# A fitted model's guesses for materials that may not exist (not simulated directly)

[ML-r2SCAN+rVV10] CsNbTaGe2Sn5 (P3m1): shear modulus G = 22.8 GPa